According to ML-r2SCAN+rVV10, Pt(001) on HfN(110) (rock salt structure) (remark: this method failed a lab check) has a W$_{sep}$ of 4.72 J m⁻².
According to ML-r2SCAN+rVV10, Mo$_{2}$C (101) with a Co (0001) overlayer (remark: this method failed a lab check) has a W$_{sep}$ of 4.00 J m⁻².
At the ML-r2SCAN+rVV10 level, Ta$_{2}$Si (101) with a K (110) overlayer (remark: this method failed a lab check) shows a W$_{sep}$ of 1.10 J m⁻².
At the ML-r2SCAN+rVV10 level, WC-terminated W$_{2}$C (110) with a Co (0001) overlayer (remark: this method failed a lab check) shows a W$_{sep}$ of 4.29 J m⁻².
At the ML-r2SCAN+rVV10 level, PbO (001) with a Pd (001) overlayer (remark: this method failed a lab check) shows a W$_{sep}$ of 1.35 J m⁻².
According to ML-r2SCAN+rVV10, VSi-terminated V$_{3}$Si (001) with a Re (0001) overlayer (remark: this method failed a lab check) has a W$_{sep}$ of 4.98 J m⁻².
At the ML-r2SCAN+rVV10 level, baddeleyite-structured ZrO$_{2}$ ($\bar{1}$11) with a Fe (110) overlayer (remark: this method failed a lab check) shows a W$_{sep}$ of 1.69 J m⁻².
At the ML-r2SCAN+rVV10 level, LaGaO$_{3}$ (100) with an Al (001) overlayer (remark: this method failed a lab check) shows a W$_{sep}$ of 1.60 J m⁻².
At the ML-r2SCAN+rVV10 level, WSi$_{2}$ (110) with a Pt (001) overlayer (remark: this method failed a lab check) shows a W$_{sep}$ of 5.00 J m⁻².
According to ML-r2SCAN+rVV10, Nb$_{2}$O$_{5}$ (111) with an Au (001) overlayer (remark: this method failed a lab check) has a W$_{sep}$ of 0.61 J m⁻².
At the ML-r2SCAN+rVV10 level, TaSi$_{2}$ (0001) with a TiAl (101) overlayer (remark: this method failed a lab check) shows a W$_{sep}$ of 4.12 J m⁻².
According to ML-r2SCAN+rVV10, Ga(010) on HfSiO4(100) (zircon structure) (remark: this method failed a lab check) has a W$_{sep}$ of 0.75 J m⁻².
At the ML-r2SCAN+rVV10 level, B-terminated ScB$_{2}$ (11$\bar{2}$1) with a Pt (111) overlayer (remark: this method failed a lab check) shows a W$_{sep}$ of 4.60 J m⁻².
According to ML-r2SCAN+rVV10, RuO$_{2}$ (110) with a Fe (110) overlayer (remark: this method failed a lab check) has a W$_{sep}$ of 3.33 J m⁻².
According to ML-r2SCAN+rVV10, TiB (101) with a CuZn (110) overlayer (remark: this method failed a lab check) has a W$_{sep}$ of 3.19 J m⁻².
According to ML-r2SCAN+rVV10, Ti$_{2}$N (101) with a Cu$_{3}$Au (111) overlayer (remark: this method failed a lab check) has a W$_{sep}$ of 2.83 J m⁻².
At the ML-r2SCAN+rVV10 level, N-terminated tungsten carbide-structured TaN (10$\bar{1}$2) with a Fe (110) overlayer (remark: this method failed a lab check) shows a W$_{sep}$ of 3.14 J m⁻².
According to ML-r2SCAN+rVV10, Nb(110) on VC(110) (rock salt structure) (remark: this method failed a lab check) has a W$_{sep}$ of 5.51 J m⁻².
According to ML-r2SCAN+rVV10, CuZn(110) on TiC(001) (rock salt structure) (remark: this method failed a lab check) has a W$_{sep}$ of 2.17 J m⁻².
At the ML-r2SCAN+rVV10 level, Mg(0001) on RhSi(001) (FeSi structure) (remark: this method failed a lab check) shows a W$_{sep}$ of 2.10 J m⁻².
According to ML-r2SCAN+rVV10, KCl (110) with a Zn (0001) overlayer (remark: this method failed a lab check) has a W$_{sep}$ of 0.34 J m⁻².
According to ML-r2SCAN+rVV10, Zr-terminated Zr$_{2}$SnC (0001) with a Co (0001) overlayer (remark: this method failed a lab check) has a W$_{sep}$ of 4.47 J m⁻².
According to ML-r2SCAN+rVV10, Ni(111) on Li2O(111) (antifluorite structure) (remark: this method failed a lab check) has a W$_{sep}$ of 0.73 J m⁻².
At the ML-r2SCAN+rVV10 level, Y$_{2}$Si$_{2}$O$_{7}$ (110) with a Pb (001) overlayer (remark: this method failed a lab check) shows a W$_{sep}$ of 0.42 J m⁻².
According to ML-r2SCAN+rVV10, SnO (001) with a Ga (010) overlayer (remark: this method failed a lab check) has a W$_{sep}$ of 0.79 J m⁻².
At the ML-r2SCAN+rVV10 level, CoSi$_{2}$ (111) with a Mo (110) overlayer (remark: this method failed a lab check) shows a W$_{sep}$ of 4.46 J m⁻².
According to ML-r2SCAN+rVV10, MgF$_{2}$ (100) with a Cd (0001) overlayer (remark: this method failed a lab check) has a W$_{sep}$ of 0.25 J m⁻².
According to ML-r2SCAN+rVV10, Mg(0001) on MoN(10−11) (δ-MoN structure) (remark: this method failed a lab check) has a W$_{sep}$ of 2.41 J m⁻².
According to ML-r2SCAN+rVV10, Nb$_{2}$C (01$\bar{1}$1) with a Pb (111) overlayer (remark: this method failed a lab check) has a W$_{sep}$ of 1.91 J m⁻².
According to ML-r2SCAN+rVV10, MoO$_{2}$ ($\bar{1}$01) with a Sb (0001) overlayer (remark: this method failed a lab check) has a W$_{sep}$ of 0.33 J m⁻².
At the ML-r2SCAN+rVV10 level, β-gallia-structured Ga$_{2}$O$_{3}$ (010) with a CoAl (110) overlayer (remark: this method failed a lab check) shows a W$_{sep}$ of 2.30 J m⁻².
According to ML-r2SCAN+rVV10, LaGaO$_{3}$ (010) with a W (110) overlayer (remark: this method failed a lab check) has a W$_{sep}$ of 2.95 J m⁻².